Estimated by a model fitted to DFT

{"formula": "monoclinic ZrO2", "case": "nearest-neighbor pair of a Ni atom at an interstitial site and La substituting for Zr", "xc": "ML-HSE06", "remark": "shallow levels aren't counted", "ε(+3/+2) referenced to the valence band edge [eV]": 0.34}
{"formula": "α-quartz SiO2", "case": "interstitial Li atom as a nearest neighbour of As at a site normally held by Si", "xc": "surrogate HSE06", "remark": "shallow levels aren't counted", "transition level above valence band (+1/0) [eV]": 2.85}
{"formula": "HfZrO4", "sg": "Pc", "case": "interstitial C next to interstitial Co, an ordered alloy", "xc": "ML-predicted HSE06", "remark": "shallow levels aren't counted", "+5/+1 level, VBM-referenced [eV]": 2.82}
{"formula": "β-Si3N4", "case": "Ge on Si's site next to Sr on Si's site", "xc": "ML-HSE06", "remark": "shallow levels aren't counted", "transition level above valence band (+1/0) [eV]": 0.6}